crystal, symmetry, system, functional, ionization potential [eV]
monoclinic CaLa4O9(111) slab, P2/c, -, ML-DFT (r2SCAN), 4.91
triclinic As4MgSi2Sr(010) slab, P-1, -, ML-r2SCAN+rVV10, 4.54
monoclinic CeO3Rb2(31-3) slab, C2/m, -, ML-DFT (r2SCAN), 3.48
triclinic Li2Na2O4Pb(101) slab, P-1, -, ML-r2SCAN+rVV10, 4.93
orthorhombic Cs2F6W(100) slab, Cmce, -, ML-DFT (r2SCAN), 3.74
Sr12Ge2Bi3As3O5, I4mm, (110) surface, ML-DFT (r2SCAN), 2.54
MoO3, P21, (100) surface, ML-DFT (r2SCAN), 8.45
monoclinic Bi2In18Ni10PdS41(001) slab, C2/m, -, ML-r2SCAN+rVV10, 4.86
Ac2Cu3Sb3Se5S6, P-42c, (001) surface, ML-r2SCAN+rVV10, 5.45
orthorhombic Mg2SSe2Zn(130) slab, Cmc2_1, -, ML-r2SCAN+rVV10, 6.44
monoclinic B2O3(010) slab, Cc, -, ML-DFT (r2SCAN), 8.17
monoclinic CaGaGeO6Y(101) slab, Pc, -, ML-DFT (r2SCAN), 5.93
AlO(NO3), Cm, (001) surface, ML-r2SCAN+rVV10, 7.93
cubic Co3Li2O8Sb(100) slab, P4_332, -, ML-DFT (r2SCAN), 4.92
orthorhombic GdGeLiO4(110) slab, Imma, -, ML-DFT (r2SCAN), 5.68
tetragonal CaCoF6H3K2La(101) slab, P-4m2, -, ML-r2SCAN+rVV10, 3.66
orthorhombic Cs2Te4Ti(101) slab, Pnma, -, ML-r2SCAN+rVV10, 4.03
Sc3CrO6, R-3, (11-23) surface, ML-DFT (r2SCAN), 4.73
Li5SbO5, C2/c, (010) surface, ML-DFT (r2SCAN), 5.67
tetragonal Ba2BrGaO3(001) slab, P4/nmm, -, ML-DFT (r2SCAN), 6.30
orthorhombic BeCdSe2(120) slab, Pmc2_1, -, ML-DFT (r2SCAN), 6.02
Ag2CdSnSe4, I-42m, (001) surface, ML-RPBE, 5.33
ZrVO3N, C2/m, (010) surface, ML-DFT (r2SCAN), 6.36
orthorhombic MnMoO4(010) slab, Cmm2, -, ML-DFT (r2SCAN), 5.65
orthorhombic AgBi2O6Sb(110) slab, Pna2_1, -, ML-r2SCAN+rVV10, 5.36
cubic CaI2O6(100) slab, Pa-3, -, ML-DFT (r2SCAN), 7.21
orthorhombic HfS3Sn(001) slab, Pnma, -, ML-r2SCAN+rVV10, 5.69
Zn2TiO4, Fddd, (111) surface, ML-DFT (r2SCAN), 6.19
monoclinic Al2BeInN5Zr(010) slab, Cc, -, ML-DFT (r2SCAN), 4.74
monoclinic Ag2O3Pt(001) slab, C2/c, -, ML-DFT (r2SCAN), 4.94
trigonal Bi2Ge2Te5(0001) slab, P-3m1, -, ML-r2SCAN+rVV10, 5.18
trigonal Ba3O14Sr3Ti4(01-11) slab, P3, -, ML-DFT (r2SCAN), 4.85